Estimates for ideal, clean interfaces

{"compound": "Ce (111) on top of WO2 (100)", "method": "ML-estimated r2SCAN+rVV10", "remark": "this method has passed no lab check, and failed one on pairs that react", "work of separation [J/m²]": 2.6}
{"compound": "tetragonal ZrS (001)/β-Ta2N (11-2-1)", "method": "ML-estimated r2SCAN+rVV10", "work of separation [J/m²]": 1.8}